Estimated by a model fitted to DFT

Compound	Method	Work of separation (WoS) [J/m²]
Pnnm FeAs2(010) on C2/m Ca3V2O8(11-2)	ML-estimated r2SCAN+rVV10	0.48
cubic TiC(100) covered by rhombohedral Ti8C5(01-12)	ML-estimated r2SCAN+rVV10	4.48